| Formula | Symmetry | System | Method | Result |
|---|---|---|---|---|
| La4CoZr12 | Im-3m | - | ML-DFT-r2SCAN | estimated electronic band gap 0.00 eV |
| Mg3Ag4Al | R-3m | (01-12) surface | ML-DFT-r2SCAN | specific surface energy 1.07 J/m2 |